# Learned estimates of DFT results for possibly hypothetical materials

NaNO4 (C2/c), calculated at 300 K
functional: ML-r²SCAN
median heat-carrier speed: 2.29 km s⁻¹

Li2TaNbO6 (lithium tantalum niobium oxide) (R3), calculated at 300 K
functional: ML-r²SCAN
median heat-carrier speed: 3.40 km s⁻¹

ZnMgSSe (R3m), calculated at 300 K
functional: ML-r²SCAN+rVV10
median heat-carrier speed: 2.60 km s⁻¹

LiMgSi3As5 (Pna21), at 300 K
functional: ML-r²SCAN
median heat-carrier speed: 2.45 km s⁻¹

TiMgTeO6 (P-31c), calculated at 300 K
functional: ML-r²SCAN
median heat-carrier speed: 3.52 km s⁻¹

YAgHfS4 (yttrium silver hafnium sulfide) (Imma), calculated at 300 K
functional: ML-r²SCAN
median heat-carrier speed: 1.93 km s⁻¹

NiTi4P6O24 (R-3), calculated at 300 K
functional: ML-r²SCAN
median heat-carrier speed: 3.51 km s⁻¹

CuCa3Ti4O12 (Pm), at 300 K
functional: ML-r²SCAN
median heat-carrier speed: 3.58 km s⁻¹

Co2Pd3O8 (cobalt palladium oxide) (Pm), calculated at 300 K
functional: ML-r²SCAN+U
median heat-carrier speed: 3.34 km s⁻¹

CsCaCrF6 (Imma), at 300 K
functional: ML-r²SCAN+U
median heat-carrier speed: 2.16 km s⁻¹

Ge6Sb3AsP12Au6 (Cmc21), calculated at 300 K
functional: ML-r²SCAN
median heat-carrier speed: 1.43 km s⁻¹

RaN6 (Fddd), calculated at 300 K
functional: ML-r²SCAN
median heat-carrier speed: 1.81 km s⁻¹